Estimates for ideal, clean interfaces

ML-predicted r²SCAN+rVV10 predicts that Nb3S4(10-10) (P6_3/m)/MgCu2(110) (Fd-3m) has a W_sep of 1.8 J m⁻².
ML-predicted r²SCAN+rVV10 predicts that P63/mmc Sr(0001) on Pm-3m HoTl(100) has a W_sep of 1.68 J m⁻².
ML-predicted r²SCAN+rVV10 predicts that ZrPtGe(001) (Pnma)/In(110) (I4/mmm) has a W_sep of 2.23 J m⁻².
ML-predicted r²SCAN+rVV10 predicts that Pb2ZrTiO6(110) (I4mm) [perovskite (100)]/ThOS(001) (P4/nmm) has a W_sep of 0.98 J m⁻².
ML-predicted r²SCAN+rVV10 predicts that Ti2GaN(0001) (P6_3/mmc)/Dy(10-10) (P6_3/mmc) has a W_sep of 2.89 J m⁻².
ML-predicted r²SCAN+rVV10 predicts that Zr3AlN(010) (Cmcm)/InGaO3(0001) (P6_3/mmc) (remark: this method failed a lab check: work of separation) has a W_sep of 3.92 J m⁻².
ML-predicted r²SCAN+rVV10 gives Ag5SbS4(010) (Cmc2_1)/PbTiO3(100) (P4mm) a W_sep of 0.58 J m⁻².
ML-predicted r²SCAN+rVV10 predicts that IrSi(010) (Pnma)/Mg(10-10) (P6_3/mmc) has a W_sep of 2.86 J m⁻².
ML-predicted r²SCAN+rVV10 predicts that Pt(111) on KBr(110) (remark: this method failed a lab check: a work of adhesion's change between two substrates) has a W_sep of 0.63 J m⁻².
ML-predicted r²SCAN+rVV10 predicts that Pt3Te4(0001) (R-3m)/Yb(111) (Fm-3m) has a W_sep of 1.67 J m⁻².
ML-predicted r²SCAN+rVV10 predicts that P4/nmm InBi(001) on Pm-3m ZrRu(100) has a W_sep of 2.95 J m⁻².
ML-predicted r²SCAN+rVV10 predicts that MgAu(111) (Pm-3m)/NaYS2(10-14) (R-3m) (remark: this method failed a lab check: work of separation) has a W_sep of 0.9 J m⁻².
ML-predicted r²SCAN+rVV10 gives TmMg(100) (Pm-3m)/TiPtSn(100) (F-43m) (remark: this method failed a lab check: work of separation) a W_sep of 2.96 J m⁻².
ML-predicted r²SCAN+rVV10 gives Bi2Te3(0001) (R-3m)/AlP(111)B (F-43m) a W_sep of 0.37 J m⁻².
ML-predicted r²SCAN+rVV10 predicts that WN(10-10) (P-6m2)/MgAl2O4(100) (Fd-3m) (remark: this method failed a lab check: work of separation) has a W_sep of 1.17 J m⁻².
ML-predicted r²SCAN+rVV10 gives ZrRh3(110) (Pm-3m)/Mg2GeO4(110) (Fd-3m) (remark: this method failed a lab check: work of separation) a W_sep of 2.68 J m⁻².